Machine-learning estimates, not calculations

Q: What does ML-HSE06 give for V_Al–Cd_Al in sapphire (Al2O3) (remark: shallow levels aren't counted)?
A: The E_CBM - E(2−/−) is 6.3 eV.

Task: estimate the surrogate HSE06 result for Te_N–Ga_Al in AlN (remark: shallow levels aren't counted).
Answer: E_CBM - E(+/2+) 5 eV

Task: estimate the surrogate HSE06 result for Sr_Si–Mg_Si in beta-Si3N4 (remark: shallow levels aren't counted).
Answer: donor ionization energy (0/+) 4.96 eV

Q: What does surrogate HSE06 give for W_Hf–Si_Hf in polar orthorhombic HfO2 (Pca21, orthorhombic) (remark: shallow levels aren't counted)?
A: The E_CBM - E(3−/2−) is 0.89 eV.

Task: estimate the surrogate HSE06 result for Y_Si–F_O in quartz (SiO2) (P3221, trigonal) (remark: shallow levels aren't counted).
Answer: donor ionization energy (0/+) 6.78 eV

Q: What does ML-estimated HSE06 give for Cl on C's site next to Si on C's site in C (Fd-3m) (remark: shallow levels aren't counted)?
A: The E_CBM - E(−/0) is 1.02 eV.

Q: What does estimated HSE06 give for Au on C's site next to interstitial H in 4H-SiC (P63mc) (remark: shallow levels aren't counted)?
A: The E_CBM - E(2−/−) is 0.84 eV.